Estimates, from a fitted model

Columns: ML-estimated band gap energy [eV]; ML-estimated Debye characteristic temperature [K]; ML-estimated bulk modulus B [GPa]; ML-estimated atomic volume [Å³]; ML-estimated coefficient of thermal conductivity [W/(m K)]
Zn3Ag6Ge3MoS14 is 2.2, 250, 60, 21, 0.59
BaCuSe2 is 1.1, 210, 44.4, 26, 0.9
Mg0.8Hg0.2Cu2SnS4 is 1.4, 280, 67, 21, 1.8
BaBi2S4 (I-43d, #220) is 1.3, 190, 32.9, 27, 0.70
Na2Zn(SiS3)2 is 3.7, 280, 28.5, 22, 1.4
In2Bi3Se6.7S0.3I is 1.2, 160, 32.8, 28, 0.45
BaNaYS3 is 3.6, 290, 47.7, 25, 1.9
Cu0.78In0.52Ga0.48Se2 is 1.3, 230, 54, 24, 3.0
Cs2In1.2Sn3Sb0.8S10 is 2.4, 190, 22.1, 28, 0.58
Cs2CdTe2 is 3.0, 110, 14.7, 45, 0.55
Na3Gd3P6S19 is 2.9, 250, 34.7, 22, 1.0
Ga0.36Sb1.64Se0.015 is 0.39, 210, 42.6, 29, 2.1
SrMoN2 is 0.8, 490, 179, 13.2, 13
Sn2SbSe0.41S1.59I3 (Cmcm, #63) is 1.5, 150, 21.2, 33, 0.47
Li0.95Cs0.05NdTi2O6 (Pmc21, #26) is 3.6, 540, 145, 11.4, 1.8
Al2Ag2GeS6 is 3.0, 270, 43.5, 21, 0.66
Li5LaSe4 is 2.8, 320, 41.6, 21, 2.2
NbO0.89P0.08N0.92 is 1.9, 590, 287, 10.8, 6.9
Sn0.96Co0.0094Al0.0006Mo0.03O2 is 3.7, 540, 211, 11.8, 43
CsSmGeSe3.85S0.15 is 2.2, 160, 21.9, 31, 0.69
NaEuH3 is 1.8, 350, 29.4, 13.9, 4.1
Rb2V2P2S11 is 1.6, 200, 16.9, 25, 1.1
CsReBr0.12Cl3.88O2 is 2.2, 120, 10.0, 27, 0.75
BaTe0.4Se0.6 is 3.2, 190, 37.1, 38, 3.3